Estimated by a model fitted to DFT

ScGe(111)/PdTe(10-11) interface
functional: ML-estimated r2SCAN+rVV10
work of separation: 1.6 J/m²